compound & space group & method & transverse speed of sound [km s⁻¹] \\
\hline
Ge1 Ti2 Zn16 & P6$_{2}$22 & ML-r2SCAN & 2.63 \\
Co3 Rh1 Sc4 & P4/mmm & ML-r2SCAN & 3.34 \\
Mn4 O12 Ra1 Sr3 & P-6m2 & ML-r2SCAN+U & 3.47 \\
ErTaGe3 & Amm2 & ML-r2SCAN & 2.71 \\
Ga5 Hf2 & P4/mbm & ML-r2SCAN & 2.69 \\
Ac14 Mn1 O48 Pb1 Sc16 & Pm & ML-r2SCAN & 3.26 \\
SrYPt2P2 & P-3m1 & ML-r2SCAN & 2.40 \\
ZnHfGe & I4/mmm & ML-r2SCAN & 2.44 \\
ZrZn8Co5O15 & P21 & ML-r2SCAN+U & 2.74 \\
C1 N1 Sc2 Ti4 & P-3m1 & ML-r2SCAN & 3.74 \\
Ge11 La6 Mn2 Ni4 Sc4 & I4/mmm & ML-r2SCAN & 2.86 \\
magnesium dichloride & P-3m1 & ML-r2SCAN+rVV10 & 2.41 \\
Hf10 Sn7 & I2$_{1}$2$_{1}$2$_{1}$ & ML-r2SCAN & 2.33 \\
Co1 Cr1 Ti2 & Fm-3m & ML-r2SCAN & 3.30 \\
C5 Ca3 Ce2 F2 S15 & C2/m & ML-r2SCAN+U & 2.37 \\
B1 Ni1 Rh2 Y1 & P4/mmm & ML-r2SCAN & 3.06 \\